Rough figures, taken from calculations and perturbed at random.

The short answer is that the approximate r²SCAN+rVV10 with HSE06 band edges valence band discontinuity ΔE<sub>v</sub> (positive if higher in PdSe<sub>2</sub>) for monolayer SiH stacked on monolayer PdSe<sub>2</sub> (remark: this method failed a lab check: barrier for holes) is -0.10 eV.
According to approximate r²SCAN+rVV10, the work of separation W<sub>sep</sub> for rhombohedral NaTmS<sub>2</sub> (10-14) on top of trigonal BaMg<sub>2</sub>Sb<sub>2</sub> (0001) equals 0.36 J/m².
Note on a germanium–vacancy defect pair (GeY–VO) in C-type yttrium oxide (remark: some electrons of Ge_Y(-3) may be the host's own): complex binding energy for (Ge<sub>Y</sub>-V<sub>O</sub>)′′′ from Ge<sub>Y</sub>′′′ + V<sub>O</sub><sup>×</sup> (energy released on pairing) with approximate PBE0 is 1.65 eV.
The approximate r2SCAN meta-GGA data give the conduction band discontinuity ΔE<sub>c</sub> (positive if higher in GaP) for the GaP/Si(001) heterointerface as 0.44 eV.
